Estimated by a model fitted to DFT

We ran ML-r2SCAN+rVV10 on Pm-3m Fe4N(100) on I41md NbAs(001) and found that its work of separation is 4.57 J m⁻².